{"formula": "Ag10Ge3Pd10", "sg": "C2/m", "xc": "ML-r²SCAN", "average linear thermal expansivity at T = 300 K [10⁻⁶/K]": 17.1}
{"formula": "CuNi₂S₃", "sg": "R3m, No. 160", "xc": "ML-r²SCAN", "average linear thermal expansivity at T = 300 K [10⁻⁶/K]": 10.1}
{"formula": "Pb₃Ta₅", "sg": "I4/mcm, No. 140", "xc": "ML-r²SCAN", "average linear thermal expansivity at T = 300 K [10⁻⁶/K]": 9.8}
{"formula": "AgGeS₇Y₃", "sg": "P6₃, No. 173", "xc": "ML-r²SCAN", "average linear thermal expansivity at T = 300 K [10⁻⁶/K]": 11.7}
{"formula": "PtSnZr", "sg": "P-62m, No. 189", "xc": "ML-r²SCAN", "average linear thermal expansivity at T = 300 K [10⁻⁶/K]": 9.5}
{"formula": "BaO₄W", "sg": "I4₁/a, No. 88", "xc": "ML-r²SCAN", "average linear thermal expansivity at T = 300 K [10⁻⁶/K]": 11.4}
{"formula": "AlGaInLa₂", "sg": "Cm, No. 8", "xc": "ML-r2SCAN, quasi-harmonic to first order", "direction-averaged linear expansion coefficient α_L(300 K) computed with the r2SCAN functional [10⁻⁶/K]": 12.8}
{"formula": "CaO₆SrTi₂", "sg": "Pmc2₁, No. 26", "xc": "ML-r2SCAN, quasi-harmonic to first order", "direction-averaged linear expansion coefficient α_L(300 K) computed with the r2SCAN functional [10⁻⁶/K]": 10.4}
{"formula": "BiP₅RbTl₃Zn", "sg": "Pc, No. 7", "xc": "ML-r²SCAN", "average linear thermal expansivity at T = 300 K [10⁻⁶/K]": 13.1}
{"formula": "AlAsSZn", "sg": "R3m, No. 160", "xc": "ML-r2SCAN+rVV10, quasi-harmonic to first order", "direction-averaged linear expansion coefficient α_L(300 K) computed with the r2SCAN functional [10⁻⁶/K]": 6.2}
{"formula": "CuLuO₂", "sg": "R-3m, No. 166", "xc": "ML-r2SCAN, quasi-harmonic to first order", "direction-averaged linear expansion coefficient α_L(300 K) computed with the r2SCAN functional [10⁻⁶/K]": 2.2}
{"formula": "Cu₅Fe₇Ni₂Si", "sg": "Pmmm, No. 47", "xc": "ML-r2SCAN, quasi-harmonic to first order", "direction-averaged linear expansion coefficient α_L(300 K) computed with the r2SCAN functional [10⁻⁶/K]": 12.8}
{"formula": "GePtSc", "sg": "Pnma, No. 62", "xc": "ML-r²SCAN", "average linear thermal expansivity at T = 300 K [10⁻⁶/K]": 10.6}
{"formula": "YRhO3", "sg": "Pnma", "xc": "ML-r²SCAN", "average linear thermal expansivity at T = 300 K [10⁻⁶/K]": 6.7}
{"formula": "Ti3InRuN3", "sg": "P4/mmm", "xc": "ML-r²SCAN", "average linear thermal expansivity at T = 300 K [10⁻⁶/K]": 9.0}
{"formula": "BaLaSn₄", "sg": "Pmma, No. 51", "xc": "ML-r²SCAN", "average linear thermal expansivity at T = 300 K [10⁻⁶/K]": 17.3}
{"formula": "B₃CSc₂", "sg": "Fmmm, No. 69", "xc": "ML-r2SCAN, quasi-harmonic to first order", "direction-averaged linear expansion coefficient α_L(300 K) computed with the r2SCAN functional [10⁻⁶/K]": 6.2}
{"formula": "PdRuTa", "sg": "Pnma, No. 62", "xc": "ML-r2SCAN, quasi-harmonic to first order", "direction-averaged linear expansion coefficient α_L(300 K) computed with the r2SCAN functional [10⁻⁶/K]": 8.1}
{"formula": "Fe₂Ta", "sg": "P6₄22, No. 181", "xc": "ML-r²SCAN", "average linear thermal expansivity at T = 300 K [10⁻⁶/K]": 7.4}
{"formula": "Sc3GaSb4", "sg": "P-43m", "xc": "ML-r2SCAN+rVV10", "average linear thermal expansivity at T = 300 K [10⁻⁶/K]": 6.2}
{"formula": "B₃In", "sg": "Imma, No. 74", "xc": "ML-r²SCAN", "average linear thermal expansivity at T = 300 K [10⁻⁶/K]": 7.3}
{"formula": "AuBaLuSe₃", "sg": "Cmcm, No. 63", "xc": "ML-r2SCAN+rVV10", "average linear thermal expansivity at T = 300 K [10⁻⁶/K]": 15.1}
{"formula": "InSn₃Sr", "sg": "P-3m1, No. 164", "xc": "ML-r2SCAN, quasi-harmonic to first order", "direction-averaged linear expansion coefficient α_L(300 K) computed with the r2SCAN functional [10⁻⁶/K]": 14.5}
{"formula": "YSbSiO6", "sg": "P6322", "xc": "ML-r2SCAN, quasi-harmonic to first order", "direction-averaged linear expansion coefficient α_L(300 K) computed with the r2SCAN functional [10⁻⁶/K]": 4.2}